compound	symmetry	case	theory	ionization potential (IP) [eV]
Cs<sub>2</sub>Ag<sub>2</sub>SnSe<sub>4</sub> (010)	Fmm2	-	ML-r²SCAN+rVV10	3.88
Y<sub>2</sub>(AsO<sub>4</sub>)(PO<sub>4</sub>)	I-4m2	(112) face	ML-DFT-r2SCAN	7.23
Cu<sub>2</sub>TcO<sub>3</sub> (131)	C2/m	-	ML-r²SCAN+U	4.92
Mg2GeTa2O9	R3c	(11-23) surface	ML-DFT-r2SCAN	7.13
CeMnBr<sub>6</sub> (10-10)	P-31m	-	ML-r²SCAN+rVV10	7.06
K<sub>2</sub>GeSe<sub>3</sub> (001)	Cmce	-	ML-DFT-r2SCAN	5.44
LiLaW<sub>2</sub>O<sub>8</sub> (lithium lanthanum double tungstate)	P-1	(100) face	ML-DFT-r2SCAN	7.31
Sr<sub>2</sub>In<sub>2</sub>O<sub>5</sub> (010)	Ima2	-	ML-r²SCAN+rVV10	5.82
SrMg<sub>2</sub>O<sub>4</sub> (100)	P2<sub>1</sub>/m	-	ML-DFT-r2SCAN	4.13
WO<sub>3</sub> (tungstia)	Pnma	(010) face	ML-DFT-r2SCAN	8.47
Cd2V2O7	P-1	(001) surface	ML-r²SCAN+U+rVV10	7.47
GeS<sub>2</sub> (germanium disulphide)	I-42d	(110) face	ML-DFT-r2SCAN	6.37